Estimated by a model fitted to DFT

| Crystal | Symmetry | Case | Method | Remark | Result |
|---|---|---|---|---|---|
| Hf0.5Zr0.5O2 in hafnia's polar orthorhombic form, with Hf and Zr in alternate (001) planes | - | Ga_Zr substitutional defect with one La atom in place of a host Hf atom as its nearest neighbour | ML-HSE06 | shallow levels aren't counted | position of the +2/+1 level above the VBM 0.46 eV |
| InGaZnO4 | P2/m | Be_Zn-Cd_In complex, an ordered alloy | surrogate HSE06 | shallow levels aren't counted | transition level for +1/0 relative to the VBM 0.32 eV |
| cubic CaF2 | - | complex of B at a Ca site and a vacant Ca site | ML-HSE06 | - | reaction energy gain for B_Ca(+1) + v_Ca(0) → B_Ca–v_Ca(+1) 0.88 eV |
| cubic Y2O3 | Ia-3 | Sn-on-Y substitution paired with the F-on-O substitution at nearest-neighbour distance | estimated HSE06 | shallow levels aren't counted | ε(-2/-3) above the valence band maximum 5.48 eV |